Machine-learning estimates, not calculations

[estimated HSE06] rutile SnO2, 1NN complex of substitutional La on the Sn site with P substituting for O (remark: shallow levels aren't counted): +5/+4 ionization level above the VBM = 0.5 eV
[ML-predicted HSE06] diamond, Sc occupying one C site directly beside one Be atom in an interstitial position: binding energy at E_F = the conduction band's bottom = 0.85 eV
[surrogate HSE06] quartz-type GeO2, Li on Ge's site next to N on O's site: energy gain upon Li_Ge(-1) + N_O(0) → Li_Ge–N_O(-1) = 2.31 eV
[ML-HSE06] SiGe, ordered as zinc blende (the real alloy is random), Cr in place of one Ge atom paired with Ga replacing a Si atom: binding energy with pair and constituents neutral = 0.34 eV
[ML-estimated r2SCAN] bixbyite In2O3, Fe_In + V_In complex in charge state -1: long-range migration barrier = 2.3 eV
[estimated r2SCAN] Ge (Fd-3m), Ga hopping via vacancies, diamond-cubic, on Ge's site, paired with a vacancy of Ge, charge -1: migration barrier = 0.83 eV
[ML-HSE06] HfO2 (Pca21), O interstitial with one Co atom in an interstitial position as its nearest neighbour (remark: shallow levels aren't counted): ε(-2/-3) − E_V = 5.16 eV
[estimated HSE06] wurtzite AlN, Zr on the Al site beside La at an Al site: fixed-charge binding energy for La_Al(0) + Zr_Al(0) → La_Al–Zr_Al(0) = 0.29 eV